Machine-learning estimates, not calculations

With ML-estimated r²SCAN+rVV10, we obtain for cubic Al(110)/monoclinic ScAl3N4(010) [wurtzite (11-20)] (remark: this method failed a lab check: work of separation) a work of separation of 1.66 J/m².